Surrogate-model predictions

ML-r²SCAN+rVV10 predicts that a film of NdZn(111) on Cr2O3(0001) (remark: this method failed a lab check: work of separation) has a work of separation of 3.4 J m-2.
ML-r²SCAN+rVV10 predicts that a film of Nb(100) on NbAs(103) has a work of separation of 3.61 J m-2.
ML-r²SCAN+rVV10 predicts that an AgMg(110)/TiAl-ended Ti3AlC(111) stack (remark: this method has passed no lab check, and failed one on pairs that react) has a work of separation of 2.67 J m-2.
ML-r²SCAN+rVV10 predicts that Fm-3m Ni(100) on Cmcm BaZnOS(001) (remark: this method failed a lab check: work of separation) has a work of separation of 1.5 J m-2.
ML-r²SCAN+rVV10 gives a film of Ta2C(0001) on Pd3B(001) a work of separation of 4.46 J m-2.
ML-r²SCAN+rVV10 predicts that a film of As(0001) on tetragonal MoO2(101) has a work of separation of 0.76 J m-2.
ML-r²SCAN+rVV10 gives a film of CoGa(111) on LaPb3(100) a work of separation of 2.66 J m-2.
ML-r²SCAN+rVV10 gives Pm-3m YAg(110) on R-3c Zr3O(10-11) a work of separation of 2.63 J m-2.